Formula; Method; Remark; Vth change [V]
amorphous SiO2/HfO2 with an oxide layer of 50% Eu and 50% Dy; ML-r2SCAN; "a learned potential made the glass; this method failed a lab check; the HfO2 is largely crystalline"; -0.417
amorphous SiO2/HfO2 with an oxide layer of 75% Al and 25% Po; ML-r2SCAN; "a learned potential made the glass; this method failed a lab check; the HfO2 is largely crystalline"; -0.397
amorphous SiO2/HfO2 with a mixed-oxide dipole layer (75% Al, 25% Sm); ML-r2SCAN; "a learned potential made the glass; this method failed a lab check; the HfO2 is largely crystalline"; -0.081
amorphous SiO2/HfO2 with a mixed-oxide dipole layer (50% V, 50% Ta); ML-r2SCAN; "a learned potential made the glass; this method failed a lab check; the HfO2 is largely crystalline"; -0.289
amorphous SiO2/HfO2 with a mixed-oxide dipole layer (75% V, 25% P); ML-r2SCAN; "a learned potential made the glass; this method failed a lab check; the HfO2 is largely crystalline"; -0.303
amorphous SiO2/HfO2 with a mixed-oxide dipole layer (50% Ba, 50% Mo); ML-r2SCAN; "a learned potential made the glass; this method failed a lab check; the HfO2 is largely crystalline"; -0.851
amorphous SiO2/HfO2 with a mixed-oxide dipole layer (75% Ge, 25% Sr); ML-r2SCAN; "a learned potential made the glass; this method failed a lab check; the HfO2 is largely crystalline"; -0.407
amorphous SiO2/HfO2 with an oxide layer of 75% Sn and 25% Ta; ML-r2SCAN; "a learned potential made the glass; this method failed a lab check; the HfO2 is largely crystalline"; -0.092
amorphous SiO2/HfO2 with a mixed-oxide dipole layer (75% Cs, 25% Sn); ML-r2SCAN; "a learned potential made the glass; this method failed a lab check; the HfO2 is largely crystalline"; -1.749
a-SiO2/a-HfO2 (oxide layer: 50% W + 50% Nb, 10.9×10¹⁴ cations/cm²); ML-r2SCAN; "a learned potential made the glass; this method failed a lab check; the HfO2 is largely crystalline"; -0.211
amorphous SiO2/HfO2 with an oxide layer of 50% Ge and 50% Pm; ML-r2SCAN; "a learned potential made the glass; this method failed a lab check; the HfO2 is largely crystalline"; -0.292
amorphous SiO2/HfO2 with a mixed-oxide dipole layer (75% Cs, 25% Sr); ML-r2SCAN; "a learned potential made the glass; this method failed a lab check; the HfO2 is largely crystalline"; -2.056
amorphous SiO2/HfO2 with a mixed-oxide dipole layer (75% Ta, 25% Cs); ML-r2SCAN; "a learned potential made the glass; this method failed a lab check; the HfO2 is largely crystalline"; -0.804
amorphous SiO2/HfO2 with a mixed-oxide dipole layer (75% Cs, 25% Zr); ML-r2SCAN; "a learned potential made the glass; this method failed a lab check; the HfO2 is largely crystalline"; -1.700
amorphous SiO2/HfO2 with an oxide layer of 50% Sc and 50% V; ML-r2SCAN; "a learned potential made the glass; this method failed a lab check; the HfO2 is largely crystalline"; -0.157
amorphous SiO2/HfO2 with a mixed-oxide dipole layer (75% Lu, 25% Rb); ML-r2SCAN; "a learned potential made the glass; this method failed a lab check; the HfO2 is largely crystalline"; -0.685